These calculated values have been blurred a little, so none is exact.

For a system consisting of Lu3Si5 on Si (100), with As segregated at the interface (remark: this method failed its lab check), the approximate r2SCAN with HSE06 band edges Schottky barrier height for electrons is about 0.25 eV.
Property: conduction band offset Ec(PdS2) − Ec(PtTe2); system: the PdS2/PtTe2 vdW heterojunction; approximate r2SCAN+rVV10 with HSE06 band edges value: -0.40 eV.
For Sc substituting for Al, Ga or In at the In0.5Al0.5P/In0.5Ga0.5P(001) interface (1.55×10¹⁴ per cm²), we find the approximate HSE06 site-energy difference ΔE (In0.5Al0.5P interior − In0.5Ga0.5P interior) to be about -0.03 eV.
Using approximate r2SCAN, we find that the segregation energy normalised per defect for a Σ9(114) coincidence-site-lattice boundary in molybdenum hosting carbon in interstitial cavity no. 1 is -2.32 eV.
In approximate r2SCAN (Ansatz, relaxing), the segregation energy normalised per defect associated with a (11-22) Ru grain boundary containing one C atom in each of interstitial voids 2 and 3 is -1.15 eV.
Note that the approximate PBE0 metastable charge-state transition level (0/-) referenced to the VBM for the Y_La–Vac_O pair in hexagonal La2O3 (P-3m1) is about 5.60 eV.
At the approximate HSE06 level, the charge-state transition level (0/2-) referenced to the VBM for the F_O–H_i pair in orthorhombic HfO2 (Pca2_1) is 5.29 eV.
Approximate HSE06 puts the pairing energy (positive if bound) for Fermi energy at the conduction band edge for the S_O–S_O pair in α-quartz SiO2 at 0.4 eV.
